Estimates, from a fitted model

# ML-estimated total thermal conductivity [W m⁻¹ K⁻¹]; ML-estimated melting point T_m [kelvin]; ML-estimated formation enthalpy [eV per atom]; ML-estimated modulus of compression [GPa]
Ca2.88Fe0.09Mn0.0288Te0.0012Al2Si3O12 | 6.7, 1919, -3.4, 168
CsAg5S3 | 0.228, 1042, -0.39, 39.2
BaErTlS3 | 0.91, 1548, -1.9, 44.3
MgCd2Te3 | 1.96, 1226, -0.68, 39.5
CoPSCl11 | 1.06, 382, -0.66, 11.6
Sr2P2Be | 2.56, 1639, -1.0, 54
Ba5Zr3TiO13 | 2.03, 2236, -3.5, 134
SrSm2O4 | 2.03, 2357, -3.6, 112
Al2O5 | 10.7, 1434, -2.4, 156
SiHg2O4 | 2.37, 1035, -1.6, 87
Li0.95K0.05Br | 1.34, 796, -1.8, 25.2
Tl3AgS2 | 0.455, 765, -0.30, 24.0
NbCoSb | 10.4, 1763, -0.32, 156
Y10Rb2Se15O5 | 1.35, 1553, -2.3, 57
RbYTeW2O10 | 1.44, 1334, -2.4, 67
cubic In7P8B (F-43m) | 7.2, 1219, -0.27, 77
Ca8Zr3Ta2O19 | 1.98, 2373, -3.5, 129
CeCd3Fe2 | 9.2, 1078, -0.10, 73
NaBTe2 | 2.06, 816, -0.31, 22.0
Cu0.6732K0.0068Ag0.3InTe2 | 1.60, 995, -0.32, 39.5
In1.88Sb0.112Se2.1S0.9 (P-3m1) | 1.02, 1092, -0.63, 34.1
Mo0.58Ta0.42S2 | 13.5, 1496, -1.0, 58
TlSbS3 | 0.77, 749, -0.27, 23.8
FeSr2(ORb)7 | 1.12, 1105, -1.8, 40.2
Tm3Cu3Ge4 | 16.3, 1520, -0.66, 102
rhombohedral FeCdO2 (R-3m) | 5.5, 1623, -1.4, 142
Ga1.99Cu0.01Te2.9 | 1.82, 1058, -0.57, 31.6
ZrNiRh | 11.7, 1670, -0.65, 184
Ca0.95La0.05Ti0.95Ga0.05SiO5 | 3.01, 1673, -3.3, 126
Al2SnTe3 | 1.62, 1011, -0.49, 27.2
FeCrS | 4.59, 1538, -0.50, 130
Mg2SiGe2 | 15.1, 903, -0.16, 60